Task: estimate the ML-DFT (r2SCAN) result for TaSi2 on CdSe(000-1).
Answer: specific interfacial energy 1.53 J/m2

Q: What does ML-DFT (r2SCAN) give for a ScNi2/α-Ga2O3(0001) Schottky junction?
A: The specific interfacial energy is -3.27 J/m2.

Task: estimate the ML-DFT (r2SCAN) result for ZrRu on AlGaAs2(001).
Answer: specific interfacial energy 0.75 J/m2

Task: estimate the ML-DFT (r2SCAN) result for a TiB2/AlGaAs2(110) Schottky junction.
Answer: specific interfacial energy 2.12 J/m2

Task: estimate the ML-DFT (r2SCAN) result for a MgPd/Ga2AsSb(001) Schottky junction.
Answer: specific interfacial energy 0.52 J/m2

Task: estimate the ML-DFT (r2SCAN) result for a Lu5Si3/4H-SiC(0001) Schottky junction.
Answer: specific interfacial energy 1.66 J/m2

Task: estimate the ML-DFT (r2SCAN) result for an IrTe2/GaAs(110) Schottky junction.
Answer: specific interfacial energy 0.63 J/m2

Task: estimate the ML-DFT (r2SCAN) result for a W/4H-SiC(0001) Schottky junction.
Answer: specific interfacial energy 2.52 J/m2

Q: What does ML-DFT (r2SCAN) give for a Pd5B2/α-Ga2O3(0001) Schottky junction?
A: The specific interfacial energy is 1.25 J/m2.

Q: What does ML-DFT (r2SCAN) give for TaRu on InP(110)?
A: The specific interfacial energy is 0.32 J/m2.

Task: estimate the ML-DFT (r2SCAN) result for a HfZn2/β-Ga2O3(100) Schottky junction.
Answer: specific interfacial energy -1.89 J/m2

Q: What does ML-DFT (r2SCAN) give for an Yb/CdSe(0001) Schottky junction?
A: The specific interfacial energy is -3.68 J/m2.

Q: What does ML-DFT (r2SCAN) give for a LaPt5/CdS(0001) Schottky junction?
A: The specific interfacial energy is 0.16 J/m2.

Q: What does ML-DFT (r2SCAN) give for a TiSb2/InGaP2(001) Schottky junction?
A: The specific interfacial energy is 0.70 J/m2.

Q: What does ML-DFT (r2SCAN) give for a Ti2Ga/Ga2AsP(001) Schottky junction?
A: The specific interfacial energy is 0.26 J/m2.

Task: estimate the ML-DFT (r2SCAN) result for a Ti3Ir/AlN(000-1) Schottky junction.
Answer: specific interfacial energy 1.51 J/m2